These calculated values have been blurred a little, so none is exact.

Note that the approximate r2SCAN (VASP, on a learned potential's structure, coarse mesh) GB segregation energy E_seg per defect for a Σ13(510) grain boundary in W with Cl at interstitial sites 1 and 2 is -2.89 eV.
The approximate r2SCAN meta-GGA value of the GB segregation energy E_seg per defect for the Cu Σ11(113) GB with C segregated to interstitial site 1 in a 4× supercell is about -0.51 eV.
With approximate r2SCAN (VASP), the GB segregation energy E_seg per defect for a Σ27(115) grain boundary in Co with H at interstitial sites 1 and 3 and substitutional Si at the tight site is about 0.09 eV.
Here the GB segregation energy E_seg per defect for a (20-21) GB in Ru with S occupying interstitial site 1 and N substituting for Ru at the expanded site is given by approximate r2SCAN meta-GGA as -1.0 eV.
Modelling the Ru (10-15) GB co-doped with C (interstitial positions 1 and 2) and O (small-volume substitutional position) with approximate r2SCAN meta-GGA, one finds that the GB segregation energy E_seg per defect is about -1.6 eV.
The value we adopt for the approximate r2SCAN (Ansatz, on a learned potential's structure, mesh ang: 45) GB segregation energy E_seg per defect of a Σ19(331) grain boundary in Rh with S at interstitial site 1 is -1.61 eV.
The approximate r2SCAN meta-GGA value of the GB segregation energy E_seg per defect for the C-doped Ru (10-11) GB (interstitial site 3) is -0.8 eV.
Using approximate r2SCAN meta-GGA, we find that the GB segregation energy E_seg per defect for a Σ = 13 (510) copper grain boundary with C inserted in cavity 1 and a second C in place of the loosely packed Cu atom is -1.11 eV.
Note on a Σ13(134) grain boundary in Ir with C at interstitial site 3, F at the roomy substitutional site and N at the tight substitutional site: GB segregation energy E_seg per defect with approximate r2SCAN+rVV10 (Ansatz, on a learned potential's structure, grain ang: 10, mesh ang: 24) is about -1.52 eV.
In this work, the GB segregation energy E_seg per defect for a Σ5(210) boundary in Cu with C segregated interstitially at both position 1 and position 2 at the approximate r2SCAN (VASP, on a learned potential's structure, cutoff ev: 450, mesh ang: 32) level is about -1.14 eV.
The predicted GB segregation energy E_seg per defect for a Σ = 9 (114) grain boundary in Mo with solute C in interstitial void 2, using approximate r2SCAN meta-GGA, is about -2.39 eV.
With exchange and correlation described by approximate LDA (VASP, on a learned potential's structure, mesh ang: 32), the GB segregation energy E_seg per defect for a Σ3(111) grain boundary in Ir with N in hole 2 is -1.51 eV.
Based on approximate r2SCAN meta-GGA, the GB segregation energy E_seg per defect for a Σ9(114) grain boundary in Mo, second form, with its roomy atom taken out and its tight atom taken out is estimated at -3.22 eV.
For the O-doped Ru (11-21) GB (interstitial site 2), approximate r2SCAN (VASP, on a learned potential's structure, cutoff ev: 450, mesh ang: 32, semicore: True) gives the GB segregation energy E_seg per defect as about -0.4 eV.
The approximate r2SCAN (Ansatz, on a learned potential's structure, coarse mesh) GB segregation energy E_seg per defect for the C-doped Ru (20-21) GB (interstitial site 1) is -0.8 eV.
